Calculated results with some random noise added

Formula; Symmetry; Case; Functional; Remark; Result
copper(I) oxide; #224; complex of a substitutional N impurity at the O site and a substitutional N impurity at the O site; approximate HSE06; -; complex binding energy (> 0 is attractive) for N_O′ + N_O× ⇌ (N_O–N_O)′ -0.17 eV
alpha-quartz silica; #154; complex of the Na interstitial and a substitutional S impurity at the O site; approximate HSE06; "S_O–Na_i(+3) may not be converged; the host may rearrange around S_O–Na_i(+3); S_O(+2) may not be converged; the host may rearrange around S_O(+2)"; complex binding energy (> 0 is attractive) for S_O•• + Naᵢ• ⇌ (S_O–Naᵢ)••• -1.94 eV
rhodium metal; -; diffusion of the Ge_Rh-V_Rh complex; approximate r2SCAN; -; migration energy (E_m) for three-dimensional transport 1.72 eV
silicon; -; complex of the H interstitial and substitutional Se; approximate HSE06; -; complex binding energy (> 0 is attractive) for E_F at the VBM 0.14 eV
gallium nitride; -; complex of a Ga-site vacancy and a substitutional P impurity at the N site; approximate HSE06; P_N–v_Ga can rearrange into a lower defect; charge-state transition level (2−/3−) referenced to the VBM 3.11 eV
MgO; Fm-3m; Sc on Mg's site next to Sc on Mg's site; approximate HSE06; -; charge-state transition level (2+/1+) referenced to the VBM 4.92 eV
titanium nitride; -; diffusion of the As_N-V_N complex; approximate r2SCAN; -; migration energy (E_m) for three-dimensional transport 3.81 eV
HZO; #7; complex of a substitutional Y impurity at the Zr site and a substitutional W impurity at the Hf site, an ordered alloy; approximate HSE06; -; complex binding energy (> 0 is attractive) for neutral defects 3.22 eV
bulk 2H-tungsten disulfide; #194; diffusion of the Se_S-V_S complex, neutral; approximate r2SCAN; "At the highest saddle the closed shell isn't the lowest electronic state; If the spin changes on the way, to 2 unpaired electrons, the barrier in r2SCAN could be as low as 3.18 eV; If the spin changes on the way, to 2 unpaired electrons, the barrier in HSE06 could be as low as 3.23 eV"; ΔE_m for migration in the (0 0 1) plane 3.25 eV
wurtzite AlN; P63mc; Ge on Al's site next to interstitial N; approximate HSE06; -; complex binding energy (> 0 is attractive) for Ge_Al• + Nᵢ• ⇌ (Ge_Al–Nᵢ)•• -0.75 eV
hexagonal lanthana; #164; complex of a substitutional Sr impurity at the La site and a substitutional F impurity at the O site; approximate HSE06; -; complex binding energy (> 0 is attractive) for F_O′ + Sr_La′ ⇌ (F_O–Sr_La)′′ -0.59 eV
baddeleyite-type hafnia; -; complex of the Cu interstitial and a substitutional La impurity at the Hf site; approximate HSE06; -; complex binding energy (> 0 is attractive) for La_Hf′ + Cuᵢ• ⇌ (La_Hf–Cuᵢ)× 0.39 eV